ML-r²SCAN predicts that Hg₂Au₂O₃ [C2/m, no. 12] has a predicted band gap Eg of 0.22 eV.
ML-HSE06 predicts that Eu2Ni2O5 [P4/mmm] has a predicted band gap Eg of 0.16 eV.
ML-r²SCAN predicts that Cs3Ho(PO4)2 [P21/m] (at 300 K) has an isotopically pure κph of 0.99 W m-1 K-1.
ML-r²SCAN predicts that the interface between AlFe and a-SiO₂ (remark: a learned potential made the glass) has an unrelaxed work of separation of 0.70 J/m².
ML-r2SCAN+rVV10 gives cubic YB₁₂ (110) on top of bcc Nb (100) (remark: this method failed a lab check) a work per unit area to separate the interface into two free surfaces of 5.17 J/m².
ML-r²SCAN gives SrAg₂Se₂ [Pnma, no. 62] an ion-clamped dielectric constant of 7.87.
ML-r2SCAN+rVV10 predicts that rhombohedral ZnGeO₃ (0001) on top of spinel ZnRh₂O₄ (111) (remark: this method failed a lab check) has a work per unit area to separate the interface into two free surfaces of 2.22 J/m².
ML-r²SCAN predicts that Al2Cu3Pd3Rh [P4/mmm] has a heat of formation of -0.52 eV atom⁻¹.
ML-r²SCAN gives aluminium orthoborate (AlBO₃) [C2/m, no. 12] a heat of formation of -2.89 eV atom⁻¹.
ML-r²SCAN gives a Lu₃MoC₄(110) slab [Fmm2, no. 42] a surface energy σ of 1.70 J/m².
ML-r2SCAN+rVV10 predicts that amorphous LiBOx (Li:B = 52:48) (remark: a learned potential made the glass) has a Young's modulus of elasticity of 60 GPa.
ML-r2SCAN+rVV10 gives amorphous Al54Hf37La9 oxynitride with 35% N (remark: a learned potential made the glass) a Young's modulus of elasticity of 151 GPa.